Machine-learning estimates, not calculations

Within estimated r2SCAN+rVV10, tetragonal barium peroxide (110)/monoclinic HgCdO2 (100) is found to have a work of separation of 0.63 J/m2.
cubic potassium tantalate (110)/cubic tin telluride (110) was studied in estimated r2SCAN+rVV10, where its work of separation equals 0.51 J/m2.
Within estimated r2SCAN+rVV10, C2/m NbAs2(20-1) on P4/mbm Nb3B2(111) is found to have a work of separation of 3.86 J/m2.
Within estimated r2SCAN+rVV10, cubic LaPt2 (111)/trigonal Hf2N2S (0001) (remark: this method failed a lab check: work of separation) is found to have a work of separation of 2.1 J/m2.
Fm-3m MnO(100) on Fm-3m BaTe(100) was studied in estimated r2SCAN+rVV10, where its work of separation equals 0.62 J/m2.
Within estimated r2SCAN+rVV10, cubic rhodium silicide (111)/rhombohedral NaTmS2 (0001) (remark: this method failed a lab check: work of separation) is found to have a work of separation of 1.14 J/m2.
cubic cobalt chromite (110)/tetragonal Sr3Ti2O7 (001) was studied in estimated r2SCAN+rVV10, where its work of separation equals 1.25 J/m2.
hexagonal trititanium aluminide (10-10)/cubic lead sulfide (100) was studied in estimated r2SCAN+rVV10 (remark: this method failed a lab check: work of separation), where its work of separation equals 2.69 J/m2.